Source of all values: a machine-learned model estimating the named method's output, not calculations or measurements. Some random noise has been added.

Applied to Mn at an interstitial site held at a complex of one vacancy and four Zn on adjoining lattice sites in diamond cubic Si, estimated DFT-HSE06 gives the incremental binding energy (separate cluster and interstitial minus the combined complex, all neutral) as 2.2 eV.
Modelling a cluster of two Zn and one Ga substituted next to a vacancy in Ge (germanium) with estimated DFT-HSE06, one finds that the total binding energy (fully separated minus clustered, neutral charge states throughout) is about 2.70 eV.
Applied to the Pd_i–Ga_Si center in zinc-blende Si0.5Ge0.5 (ordered alloy structure), estimated DFT-HSE06 gives the complex binding energy for neutral pair from neutral constituents (energy cost of separating the pair) as 1.1 eV.
Going by estimated DFT-HSE06, the interstitial trapping energy (energy before capture minus energy after, neutral charge states throughout) for interstitial S bound to the vacancy-dopant cluster S4V in diamond-cubic Ge (Fd-3m, No. 227) should be 2.1 eV.
The pair binding energy (> 0 is attractive) for neutral pair from neutral constituents for aluminum at an interstitial site paired with nickel at an interstitial site in Ge (germanium), according to estimated DFT-HSE06, is 1.06 eV.
The estimated DFT-HSE06 number for the pair binding energy (positive = bound) for neutral pair from neutral constituents of the C_Si–S_Si pair in zinc-blende Si0.5Ge0.5 (ordered alloy structure) is 0.6 eV.
If estimated DFT-HSE06 is used for an interstitial Ru atom held at a cluster of one P substituted next to a vacancy in germanium, the resulting capture energy (drop in energy on adding one neutral interstitial to the neutral cluster) is 4.1 eV.
Entry for the Zr_i defect bound to a single Se4V defect in Si: estimated DFT-HSE06 interstitial detachment energy (cost of moving the added interstitial far from the cluster, all species neutral) = about 1.3 eV.
The estimated DFT-HSE06 number for the complex binding energy (positive means attraction) for neutral pair from neutral constituents of Li$_{\mathrm{i}}$-Pd$_{\mathrm{i}}$ in diamond cubic Si is 1.3 eV.
In the case of the (H_Ge + Sc_Si) complex in zinc-blende SiGe (F-43m, an ordered alloy), the binding energy for neutral pair from neutral constituents (energy cost of separating the pair) from estimated DFT-HSE06 is about 2.88 eV.
Method: estimated DFT-HSE06; property: binding energy (positive if they attract) (between neutral defects); structure: La_Ge–S_i in zinc-blende Si0.5Ge0.5 (long-range-ordered alloy); value: about 1.89 eV.
With exchange and correlation described by estimated DFT-HSE06, the attachment energy (one extra neutral interstitial joining a neutral cluster, positive if bound) for interstitial Co held at the Al2V cluster in Ge is 2.7 eV.
Entry for the vacancy-dopant cluster Bi2V in diamond cubic Si (Fd-3m) with interstitial Fe attached: estimated DFT-HSE06 trap binding energy (last interstitial only, all species neutral, positive if trapped) = about 2.0 eV.
